These calculated values have been blurred a little, so none is exact.

This section concerns P for Si in plane 5 (site 1, with 4 Si as neighbours) at a contact of amorphous Ti0.50Si0.50 on Si, sample 10, whose electron SBH shift in approximate r2SCAN (VASP, relaxed) is about -0.52 eV.
The approximate r2SCAN with HSE06 band edges number for the Schottky barrier height for holes of AlZr on a HfO2 substrate (remark: a learned potential made the glass; doubtful) is about 4.85 eV.
With the approximate r2SCAN (Ansatz, unrelaxed, k points: 4) functional, the dopant segregation energy referenced to the bulk for B for Si in plane 3 (site 3, with 4 Si as neighbours) at a contact of amorphous Ti0.50Si0.50 on Si, sample 7 works out to about -0.39 eV.
For Be on Si's site next to interstitial F in 4H-SiC (P63mc) (remark: Be_Si–F_i can rearrange into a lower defect), the metastable (2-/3-) thermodynamic transition level below the conduction band edge expected from approximate HSE06 hybrid DFT is 0.5 eV.
Within approximate HSE06 hybrid DFT, the (2-/3-) thermodynamic transition level above the valence band edge for the V_{N}–Mg_{Si} complex in beta-N4Si3 (P6_3/m) comes to 4.9 eV.
This section concerns an orthorhombic BaSiO3(001)/orthorhombic GeS(100) stack, whose electron barrier from GeS into BaSiO3 in approximate r2SCAN+rVV10 with HSE06 band edges is about 2.49 eV.
Turning to C on O's site next to Cl on O's site in β-Ga2O3 (C2/m) (remark: C_O–Cl_O(+5) may not be converged; the host may rearrange around C_O–Cl_O(+5)), the approximate HSE06 hybrid DFT (5+/+) thermodynamic transition level above the valence band edge amounts to about 2.8 eV.
For reference, the approximate r2SCAN+rVV10 with HSE06 band edges hole barrier from WSTe into ZrSe2 for ZrSe2 on WSTe (remark: unreliable, as it has next to no gap; this method failed a lab check: barrier for holes) is about 1.2 eV.
The approximate HSE06 hybrid DFT number for the metastable (2+/+) thermodynamic transition level below the conduction band edge of the La_{Zr}–C_{O} complex in monoclinic O2Zr (P2_1/c) is 2.9 eV.
What does approximate r2SCAN meta-GGA give for the relative energy of the most stable configuration found at 3.76 Å separation (q = +2, closest pair set to zero) of the F_{O}–F_{O} complex in rutile GeO2? 0.43 eV.
In approximate r2SCAN meta-GGA, the activation energy for diffusion associated with Ta migration by the vacancy mechanism in Cu (Fm-3m, fcc, on Cu's site, paired with a vacancy of Cu) is about 1.57 eV.
[approximate r2SCAN with HSE06 band edges] The Schottky barrier height for electrons for Na on top of AlGaN2(000-1) (remark: this method failed its lab check) is 4.00 eV.
According to approximate r2SCAN meta-GGA, the minimum segregation energy for F-doped Mo at 600 K equals about -3.16 eV.
